Predictions of a model fitted to DFT for real and hypothetical materials (not calculations)

Calculations on an AgNiPd2O6(001) slab (space group C2/m) with ML-DFT-r2SCAN yield an ionisation energy of 4.93 eV.
With ML-r²SCAN+rVV10 with HSE06 band edges, we obtain for monoclinic Ag2ZnSiO4(010) covered by cubic NaBr(100) a valence band offset Ev(NaBr) − Ev(Ag2ZnSiO4) of -0.60 eV.
Calculations on indium dissolved at low concentration in body-centered cubic Mo with ML-DFT-r2SCAN yield a heat of solution with respect to the pure elemental solute of 0.84 eV.
With ML-DFT-r2SCAN, we obtain for Pt3Ga on amorphous HfO2 (remark: a learned potential made the glass) an unrelaxed work of adhesion of 1.44 J m⁻².